## amorphous Hf61Al26Ta13 oxide
ML-r²SCAN results
remark: a learned potential made the glass
static dielectric constant: 16.7

## hexagonal Sr(10-10)/orthorhombic Te$_{2}$SO$_{7}$(110) junction
ML-r2SCAN+rVV10 results
remark: this method failed a lab check
work of separation: 4.15 J m-2